film of Nb(110) on NbSi₂(11−21) (C40 type)
functional: ML-r2SCAN+rVV10
remark: this method failed a lab check
work of separation: 4.29 J/m²

film of Sr(001) on K-terminated KMgF₃(001) (cubic perovskite type)
functional: ML-r2SCAN+rVV10
remark: this method failed a lab check
work of separation: 0.27 J/m²

Rh(001) on TaC(001) (rock salt structure)
functional: ML-r2SCAN+rVV10
remark: this method failed a lab check
work of separation: 4.08 J/m²

film of Pt₃Sn(111) on Al-terminated Ti₂AlC(0001) (211 MAX type)
functional: ML-r2SCAN+rVV10
remark: this method failed a lab check
work of separation: 3.63 J/m²

film of Ca(001) on IrSi(011) (MnP type)
functional: ML-r2SCAN+rVV10
remark: this method failed a lab check
work of separation: 2.60 J/m²

Ta(110) on N-ended Ta2N(−12−11) (ε-Fe2N structure)
functional: ML-r2SCAN+rVV10
remark: this method failed a lab check
work of separation: 4.45 J/m²

film of CuAu(101) on CoSi₂(111) (fluorite type)
functional: ML-r2SCAN+rVV10
remark: this method failed a lab check
work of separation: 2.78 J/m²

film of Cd(0001) on ZnWO₄(010) (wolframite type)
functional: ML-r2SCAN+rVV10
remark: this method failed a lab check
work of separation: 0.49 J/m²